Output of a DFT surrogate for known or invented materials (not simulated directly).

| compound | symmetry | theory | single-crystal elastic constant C13 [GPa] |
|---|---|---|---|
| HfZr3Tc2 | Fmm2 | ML-r2SCAN | 103 |
| tetragonal Ag4 Ga5 Ir1 | No. 123 | ML-r2SCAN | 96 |
| ErRh3Si2 | Imma | ML-r2SCAN | 130 |
| orthorhombic Ag6 Mg6 Pd1 Sc4 | No. 51 | ML-r2SCAN | 55 |